Estimates for ideal, clean interfaces

{"formula": "Mo3Ge(111) (Pm-3n) on SrF2(111) (Fm-3m)", "xc": "surrogate r2SCAN+rVV10", "remark": "this method failed a lab check: work of separation", "W_sep [J/m2]": 1.42}
{"formula": "I4/mmm In(110) on P-6m2 NbN(10-10)", "xc": "surrogate r2SCAN+rVV10", "W_sep [J/m2]": 1.17}
{"formula": "Nb3Si2(100) (P4/mbm) on Ho(10-10) (P63/mmc)", "xc": "surrogate r2SCAN+rVV10", "W_sep [J/m2]": 3.36}
{"formula": "PtTe(0001) (R-3m) on In(110) (I4/mmm)", "xc": "surrogate r2SCAN+rVV10", "W_sep [J/m2]": 0.73}
{"formula": "Ti6O(0001) (P-31c) on ZnS(111)B (F-43m)", "xc": "surrogate r2SCAN+rVV10", "remark": "this method failed a lab check: work of separation", "W_sep [J/m2]": 3}
{"formula": "CaPtO3(010) (Cmcm) on RbBr(100) (Fm-3m)", "xc": "surrogate r2SCAN+rVV10", "W_sep [J/m2]": 1.12}
{"formula": "HfB2(10-11) (P6/mmm) on Zr2Ni(110) (I4/mcm)", "xc": "surrogate r2SCAN+rVV10", "W_sep [J/m2]": 4.1}
{"formula": "YZn(100) (Pm-3m) on PbTiO3(100) (Pm-3m)", "xc": "surrogate r2SCAN+rVV10", "remark": "this method failed a lab check: work of separation", "W_sep [J/m2]": 2.99}
{"formula": "Ni3Ge(111) (Pm-3m) on LiGa(111) (Fd-3m)", "xc": "surrogate r2SCAN+rVV10", "W_sep [J/m2]": 1.92}
{"formula": "TiB2(0001) (P6/mmm) on Co2MnSi(211) (Fm-3m)", "xc": "surrogate r2SCAN+rVV10", "W_sep [J/m2]": 4.88}
{"formula": "Fm-3m Au(110) on I4/mcm CoSn2(110)", "xc": "surrogate r2SCAN+rVV10", "W_sep [J/m2]": 2.18}
{"formula": "Ta5N6(0001) (P63/mcm) on Re(10-11) (P63/mmc)", "xc": "surrogate r2SCAN+rVV10", "W_sep [J/m2]": 3.24}